crystal & symmetry & functional & daylight transmission at 10 nm thickness [%] \\
\hline
Mn3AlZn6Cu & I-4m2 & ML-r2SCAN & 24.3 \\
Sc3In6Co5Ir & P-3m1, No. 164 & ML-r2SCAN & 23.4 \\
Ho2Er4Sn3Bi6 & I4/mmm, No. 139 & ML-r2SCAN & 23.8 \\
Ca4In2Te3Rh3Au3 & P2 & ML-r2SCAN & 34.5 \\